compound; space group; theory; remark; result
Tl2In2Mo3W3O16; #2; ML-r2SCAN+U; -; ε_ionic 16
SrNaNiH4; #5; ML-r2SCAN; -; max. polar LO freq. 1732 cm⁻¹
Ba2MnSe2F2; #115; ML-r2SCAN; -; m_dh* 6 m0
orthorhombic Mo2C (010) on top of α-ThSiO4 (110); -; ML-r2SCAN+rVV10 with HSE06 band edges; this method failed a lab check; Schottky barrier height for holes 4.7 eV